Estimates, from a fitted model

Columns: ML-estimated static relative permittivity; ML-estimated Debye temperature θ_D [kelvin]
EuNbV2AsO11, 13, 390
Dy2Te3S12, 16, 200
NaTe0.01Br0.99, 6.2, 220